Estimates, from a fitted model

For each compound: ML-estimated band gap [eV]; ML-estimated temperature of fusion [K]; ML-estimated ΔH_f [eV/atom]; ML-estimated Debye temperature [kelvin]
AgCu₁.₅Co₀.₅TaSe₄, 1.84 1130 -0.50 183
Na₄La₄V₄PdSe₁₉, 0.92 1163 -1.28 196
Ta₂MoO₈, 3.19 1715 -2.63 366
AsSe₀.₈Te₀.₂I (P2₁/c, no. 14), 1.57 570 -0.15 145
CsNb(SO₄)₂, 3.80 981 -2.03 266
NaVZnO4, 3.05 1135 -2.24 397
SrGdCl5, 5.63 923 -2.70 231
Ca₂TiCoO₅, 1.99 1901 -2.91 518
HoH₂SbO₅, 4.30 1325 -2.15 431
Be₀.₉Al₀.₁Er₂O₄, 5.93 2242 -3.67 436
Cs₆PS₅Br, 3.10 949 -1.39 128
AgEuGeSe₄, 1.51 1037 -0.89 173
RbCl₃ (Pnma, no. 62), 3.37 420 -1.17 150
CdSn₀.₀₅Ge₀.₉₅P₂, 1.71 1061 -0.17 336
Sr₃In₂(SbO₄)₄, 3.64 1778 -2.18 433
Cs₀.₉Rb₀.₁LaCdTe₃, 2.04 1262 -1.28 129